Surrogate-model predictions (not calculations).

[ML-r2SCAN+rVV10] C₁₂H₁₈CdN₁₀O₁₀P₂ (P-1, #2): hole effective mass m_h* = 13 m_e
[ML-r2SCAN+U and HSE06] DyFe3(BO3)4 (R32): ε(0) = 15
[ML-r2SCANh] MgFe₂SnSe₂O₅ (P2/m, #10): ε(0) = 13
[an ML model of a dielectric-dependent hybrid+SOC] interface of PbGeO₃ with NaTaO₃, pseudomorphic on GdScO₃(001) (remark: this method failed a lab check): valence band offset E_v(PbGeO₃) − E_v(NaTaO₃) = 1.0 eV